Estimated by a model fitted to DFT

Q: What does ML-estimated r²SCAN+rVV10 give for bcc V(110) on a tetragonal ZrO2(001) substrate (remark: this method failed a lab check: work of separation)?
A: The work of separation (WoS) is 2.99 J m⁻².

Q: What does ML-estimated r²SCAN+rVV10 give for tetragonal AgInS2(110) on a cubic AlAs(110) substrate?
A: The work of separation (WoS) is 1.61 J m⁻².

Q: What does ML-estimated r²SCAN+rVV10 give for body-centered tetragonal In(001) on a bcc W(110) substrate?
A: The work of separation (WoS) is 2.79 J m⁻².

Q: What does ML-estimated r²SCAN+rVV10 give for trigonal GaAsO4(01-12) on a rhombohedral GaF3(10-14) substrate?
A: The work of separation (WoS) is 1.16 J m⁻².